Machine-learning estimates, not calculations

m-HfO2, K_Hf-Cr_i associate by ML-HSE06 -> binding energy (positive if they attract) (Fermi level at the conduction band's bottom) -0.38 eV
4H-CSi (P63mc), Cl_C-Cl_C associate by estimated HSE06 (remark: shallow levels aren't counted) -> transition level above valence band (+1/0) 2.39 eV
alpha-Al2O3 (R-3c), C on Al's site next to Li on Al's site by ML-HSE06 -> binding energy (positive if they attract) (C_Al(+1) + Li_Al(+1) → C_Al–Li_Al(+2)) 1.34 eV